Estimates for ideal, clean interfaces

AgMg(110) on Hf-ended SrHfO3(010)
functional: estimated r2SCAN+rVV10
remark: this method failed a lab check: a work of adhesion's change between two substrates
work of separation W_sep: 1.07 J m-2

La2O2S(01-11) (P-3m1)/PdP2O6(210) (Pmna) interface
functional: estimated r2SCAN+rVV10
work of separation W_sep: 1.7 J m-2

Nb3Si2(100) (P4/mbm)/CaAgAs(10-10) (P-62m) interface
functional: estimated r2SCAN+rVV10
remark: this method failed a lab check: work of separation
work of separation W_sep: 2.31 J m-2

NiSb(10-10) (P63/mmc)/NbP(103) (I41md) interface
functional: estimated r2SCAN+rVV10
work of separation W_sep: 1.35 J m-2

TaSb2(20-1) (C2/m)/Cu2HgSiTe4(110) (I-42m) interface
functional: estimated r2SCAN+rVV10
remark: this method failed a lab check: work of separation
work of separation W_sep: 0.74 J m-2

Co2MnAl(100) (Fm-3m)/Li2O(111) (Fm-3m) interface
functional: estimated r2SCAN+rVV10
remark: this method failed a lab check: work of separation
work of separation W_sep: 0.96 J m-2

Ti3AlC2(0001) (P63/mmc)/RuTe2(111) (Pa-3) interface
functional: estimated r2SCAN+rVV10
remark: this method failed a lab check: work of separation
work of separation W_sep: 3.24 J m-2

Y6WO12(11-20) (R-3)/CrN(100) (Fm-3m) interface
functional: estimated r2SCAN+rVV10
work of separation W_sep: 1.24 J m-2

YSi(111) (Cmcm)/Y2GeO5(20-1) (C2/c) interface
functional: estimated r2SCAN+rVV10
remark: this method failed a lab check: work of separation
work of separation W_sep: 1.36 J m-2

Nb(110) on HfGeO4(001)
functional: estimated r2SCAN+rVV10
remark: this method failed a lab check: a work of adhesion's change between two substrates
work of separation W_sep: 2.98 J m-2

Cr2AlC(0001) (P63/mmc)/CoSi(110) (P213) interface
functional: estimated r2SCAN+rVV10
work of separation W_sep: 4.26 J m-2

Cmcm TaB(010) on R-3m SrNiF6(11-20)
functional: estimated r2SCAN+rVV10
remark: this method failed a lab check: work of separation
work of separation W_sep: 5.24 J m-2

Ca(111) on BeO(10−10)
functional: estimated r2SCAN+rVV10
remark: this method failed a lab check: a work of adhesion's change between two substrates
work of separation W_sep: 0.49 J m-2

P6/mmm SrAg5(10-10) on I41/amd YSi2(103)
functional: estimated r2SCAN+rVV10
work of separation W_sep: 1.47 J m-2

TiSb2(101) (I4/mcm)/KBr(110) (Fm-3m) interface
functional: estimated r2SCAN+rVV10
remark: this method failed a lab check: work of separation
work of separation W_sep: 0.52 J m-2

ScPt3(110) (Pm-3m)/Nb3S4(11-20) (P63/m) interface
functional: estimated r2SCAN+rVV10
work of separation W_sep: 2.07 J m-2

Fm-3m NbC(100) on Cmcm Nb2B3(010)
functional: estimated r2SCAN+rVV10
work of separation W_sep: 5.4 J m-2

NiAl(110) (Pm-3m)/LuIr2(110) (Fd-3m) interface
functional: estimated r2SCAN+rVV10
work of separation W_sep: 3.58 J m-2

Ta6S(001) (C2/c)/InSe(0001) (R3m) interface
functional: estimated r2SCAN+rVV10
remark: this method failed a lab check: work of separation
work of separation W_sep: 2.06 J m-2

Pm-3m ErMg(100) on Pnma ZrGe(110)
functional: estimated r2SCAN+rVV10
work of separation W_sep: 2.47 J m-2

Hf5Al3N(10-10) (P63/mcm)/Ga2Se3(010) (Cc) interface
functional: estimated r2SCAN+rVV10
remark: this method failed a lab check: work of separation
work of separation W_sep: 1.75 J m-2

Ta3B2(100) (P4/mbm)/GdVO4(110) (I41/amd) interface
functional: estimated r2SCAN+rVV10
remark: this method failed a lab check: work of separation
work of separation W_sep: 2.18 J m-2

ZrW2(111) (Fd-3m)/Ta(110) (Im-3m) interface
functional: estimated r2SCAN+rVV10
work of separation W_sep: 6.05 J m-2

P-3m1 CaCd2Sb2(0001) on R-3m SmSI(0001)
functional: estimated r2SCAN+rVV10
work of separation W_sep: 0.42 J m-2

CuAu(101) on LaPO4(001) (monazite structure)
functional: estimated r2SCAN+rVV10
remark: this method failed a lab check: a work of adhesion's change between two substrates
work of separation W_sep: 0.7 J m-2

P4/mbm Hf3Si2(100) on F-43m SiGe(110)
functional: estimated r2SCAN+rVV10
remark: this method failed a lab check: work of separation
work of separation W_sep: 3.07 J m-2

Mg(10-10) (P63/mmc)/CrSb(0001) (P63/mmc) interface
functional: estimated r2SCAN+rVV10
work of separation W_sep: 1.62 J m-2

La(111) on BeAl2O4(101)
functional: estimated r2SCAN+rVV10
remark: this method failed a lab check: a work of adhesion's change between two substrates
work of separation W_sep: 1.76 J m-2

TiAl(001) (P4/mmm)/SrRuO3(010) (Pnma) interface
functional: estimated r2SCAN+rVV10
work of separation W_sep: 7.25 J m-2

TmAu(100) (Pm-3m)/TiB(101) (Pnma) interface
functional: estimated r2SCAN+rVV10
work of separation W_sep: 3.57 J m-2

CoPt(001) (P4/mmm)/Nb5Se4(110) (I4/m) interface
functional: estimated r2SCAN+rVV10
work of separation W_sep: 2.56 J m-2

MoC(10-11) (P-6m2)/W(110) (Im-3m) interface
functional: estimated r2SCAN+rVV10
work of separation W_sep: 4.92 J m-2